Crystal; Symmetry; Functional; CBM effective mass [m₀]
C2H4Hg2N2O6S; P21/c; ML-r2SCAN+rVV10; 0.9